Machine-learning estimates, not calculations

At the ML-r2SCAN+rVV10 level, P63/mmc Dy(0001) on P63/mmc CuS(0001) shows a work of separation of 4.6 J/m².
According to ML-r2SCAN+rVV10, Pn-3m SiC2N4(100) on I4/mmm Ba3In2O6(001) has a work of separation of 0.5 J/m².
According to ML-r2SCAN+rVV10, the B2 TmTl(111)/trigonal TiTe<sub>2</sub>(0001) interface has a work of separation of 1.5 J/m².
According to ML-r2SCAN+rVV10, the α-Co<sub>2</sub>Si(001)/tetragonal Ta<sub>5</sub>Si<sub>3</sub>(110) interface has a work of separation of 4.5 J/m².
According to ML-r2SCAN+rVV10, the body-centered cubic W(110)/tetragonal Th<sub>2</sub>N<sub>2</sub>Te(103) interface (remark: this method failed a lab check: work of separation) has a work of separation of 2.2 J/m².
According to ML-r2SCAN+rVV10, NiAl(110) on a scheelite-type CaWO<sub>4</sub>(001) substrate (remark: this method failed a lab check: a work of adhesion's change between two substrates) has a work of separation of 0.5 J/m².
According to ML-r2SCAN+rVV10, the cubic Ta<sub>3</sub>Al<sub>2</sub>C(110)/monoclinic HfS<sub>3</sub>(001) interface (remark: this method failed a lab check: work of separation) has a work of separation of 2.2 J/m².
According to ML-r2SCAN+rVV10, Fm-3m Co2FeAl(110) on P-3m1 Ag2F(10-10) has a work of separation of 2.1 J/m².
At the ML-r2SCAN+rVV10 level, the 3C-Ag(111)/cubic LaPb<sub>3</sub>(110) interface shows a work of separation of 1.4 J/m².
According to ML-r2SCAN+rVV10, the fcc Cu(100)/orthorhombic BaNb<sub>2</sub>O<sub>6</sub>(001) interface (remark: this method failed a lab check: work of separation) has a work of separation of 1.1 J/m².
At the ML-r2SCAN+rVV10 level, the hexagonal CrSi<sub>2</sub>(10-10)/cubic ScPdSb(100) interface shows a work of separation of 2.7 J/m².
According to ML-r2SCAN+rVV10, the antifluorite Rh<sub>2</sub>P(110)/orthorhombic Hf<sub>3</sub>AlN(010) interface has a work of separation of 4.3 J/m².
According to ML-r2SCAN+rVV10, the cubic TmAu(110)/rhombohedral CsICl<sub>2</sub>(11-20) interface (remark: this method failed a lab check: work of separation) has a work of separation of 1.8 J/m².
According to ML-r2SCAN+rVV10, the rhombohedral PdCoO<sub>2</sub>(0001)/chalcopyrite AgAlTe<sub>2</sub>(110) interface (remark: this method failed a lab check: work of separation) has a work of separation of 2.5 J/m².
According to ML-r2SCAN+rVV10, the cubic TaN(100)/tetragonal Ti<sub>5</sub>Si<sub>4</sub>(001) interface has a work of separation of 2.7 J/m².
At the ML-r2SCAN+rVV10 level, the face-centered cubic Al(100)/rhombohedral AlF<sub>3</sub>(11-20) interface (remark: this method failed a lab check: work of separation) shows a work of separation of 0.2 J/m².